ML estimates for materials that may not exist (not first-principles results):

With ML-DFT-PBEsol, we obtain for the (112) surface of Si5N2 (space group C2/c) a surface energy of 1.3 J/m².